For HgGa2Te4: ML-estimated Debye temperature ≈ 199 K
At ambient conditions the ML-estimated Debye temperature of MnNb is 465 kelvin.
Input parameters for Im-3m HoNbTi: ML-estimated characteristic Debye temperature = 210 kelvins
The ML-estimated Debye temperature of Nd1.95Dy0.05Hf2O7 (Fd-3m) is 479 kelvin at ambient temperature.
Q: What is the ML-estimated Debye temperature of Al0.72Co1.28?
A: 496 kelvins.
Mn0.79Cu0.21Pt3's ML-estimated Debye temperature Θ_D is 271 K.
<!-- PbBi1.66Sb0.34Te4 ML-estimated Debye temperature: 74 K -->
IIRC the ML-estimated Debye temperature θ_D of Al2Tc2Ti is around 316 K.